Machine-learning estimates for known or invented materials.

Sr2BeSi2O7 (P42/mnm), interstitial Si by ML-HSE (remark: further charges may be stable) -> (+/0) thermodynamic transition level above the valence band edge 4.70 eV
BSb (F4̄3m), (110) slab by ML-r²SCAN -> DFT-r2SCAN NH₃ adsorption energy -1.30 eV
Hf₂PRe₄Sb (Amm2), (010) slab by ML-r²SCAN -> vacuum work function 4.14 eV
Ba₄O₈RuTi (Cmmm) by ML-r²SCAN -> hole effective mass m_h* 3.8 mₑ
orthorhombic ZnAs(010)/tetragonal CaWO₄(001) heterointerface by ML-r2SCAN+rVV10 with HSE06 band edges -> valence band discontinuity ΔE_v (positive if higher in ZnAs) 4.25 eV
AsSiV (I4/mmm), (105) slab by ML-RPBE -> E_ad of N using RPBE -0.30 eV
Lu₂O₄Sn (Immm) by ML-HSE -> estimated band gap 1.57 eV
GaP (P63mc), (11-20) surface, from the bulk band edges by ML-HSE -> IP 5.59 eV